| Crystal | Symmetry | Method | Result |
|---|---|---|---|
| junction between AlGaAs (Al fraction 0.75) and InAlP (In fraction 0.625) on a (110) Ge substrate | - | ML-HSE06 + spin-orbit coupling | estimated energy gap of Al$_{0.75}$Ga$_{0.25}$As 1.92 eV |
| Cr$_{3}$MnScLu$_{3}$C$_{6}$ | I4/mmm, no. 139 | ML-DFT-r2SCAN | ε″ (interband, 1.5 eV) 20.1 |
| C$_{11}$H$_{6}$ClN$_{4}$O$_{3}$Rh | P$\bar{1}$, no. 2 | ML-r2SCAN + spin-orbit coupling | r2SCAN band gap with spin-orbit coupling 1.64 eV |
| LaMg$_{2}$(111)/Mo$_{3}$Ge(110) stack | - | ML-r2SCAN+rVV10 | work function of LaMg$_{2}$ minus that of Mo$_{3}$Ge -0.76 eV |